1. SrCa2SbP (P4mm): ML-r2SCAN+rVV10 (remark: without LO-TO splitting) highest Γ-point phonon frequency 295 cm^-1
2. In<sub>0.5</sub>Ga<sub>0.5</sub>P/Al<sub>0.25</sub>Ga<sub>0.75</sub>As interface, (001) orientation, at the in-plane lattice constant of Al<sub>0.6875</sub>Ga<sub>0.3125</sub>P: ML-HSE06+SOC (remark: this method failed a lab check) valence band discontinuity ΔE<sub>v</sub> (positive if higher in In<sub>0.5</sub>Ga<sub>0.5</sub>P) -0.36 eV
3. Rb<sub>11</sub>AgAl<sub>4</sub>F<sub>24</sub> (R-3): ML-r²SCAN (remark: without LO-TO splitting) highest Γ-point phonon frequency 634 cm^-1
4. amorphous niobium tantalum bismuth oxide (Nb<sub>0.53</sub>Ta<sub>0.24</sub>Bi<sub>0.23</sub>O<sub>2.27</sub>): ML-r²SCAN (remark: a learned potential made the glass) DC dielectric constant 24.3